RuAl(110) contact to 1L WSi2N4 | ML-r2SCAN+rVV10 with HSE06 band edges (remark: this method failed a lab check) | n-type SBH 1.2 eV
Tl(10-10) contact to 1L BiOBr | ML-r2SCAN+rVV10 with HSE06 band edges (remark: this method failed a lab check) | n-type SBH -0.5 eV
monolayer InSe on Pt(100) | ML-r2SCAN+rVV10 with HSE06 band edges (remark: this method failed a lab check) | n-type SBH 0.6 eV
Ti2CCl2 contact to 1L WSSe (Se side down) | ML-r2SCAN+rVV10 with HSE06 band edges (remark: this method failed a lab check) | n-type SBH 1.5 eV
Ag(111) contact to 1L Sb2Te3 | ML-r2SCAN+rVV10 with HSE06 band edges (remark: this method failed a lab check) | n-type SBH -0.3 eV
Ru(10-10) contact to 1L phosphorene | ML-r2SCAN+rVV10 with HSE06 band edges (remark: this method failed a lab check) | n-type SBH 0.6 eV
ZrN(100) contact to 1L MoSe2 | ML-r2SCAN+rVV10 with HSE06 band edges (remark: this method failed a lab check) | n-type SBH 0.3 eV
Ag(110) contact to 1L MoSi2N4 | ML-r2SCAN+rVV10 with HSE06 band edges (remark: this method failed a lab check) | n-type SBH 0.0 eV
Nb(110) contact to 1L SnO | ML-r2SCAN+rVV10 with HSE06 band edges (remark: this method failed a lab check) | n-type SBH 1.6 eV
monolayer Bi2Te3 on Pd(100) | ML-r2SCAN+rVV10 with HSE06 band edges (remark: this method failed a lab check) | n-type SBH -0.4 eV
MoSi2(110) contact to 1L SnSe2 | ML-r2SCAN+rVV10 with HSE06 band edges (remark: this method failed a lab check) | n-type SBH 0.1 eV
Rh(100) contact to 1L phosphorene | ML-r2SCAN+rVV10 with HSE06 band edges (remark: this method failed a lab check) | n-type SBH 0.4 eV